At the ML model of an optimally tuned hybrid with spin-orbit coupling level, BaCaSiO4 (space group P2_12_12_1, orthorhombic) shows an estimated band gap E_g of 8.0 eV.

According to ML-DFT-HSE06, C22H20Hf2O3 (space group P1, triclinic) has an estimated band gap E_g of 3.7 eV.

At the ML-DFT-HSE06 level, Mg8ZnSe9 (space group P1) shows an estimated band gap E_g of 3.5 eV.

According to ML-DFT-HSE06, scandium oxyiodide (ScOI) (space group Pmmn, orthorhombic) has an estimated band gap E_g of 3.5 eV.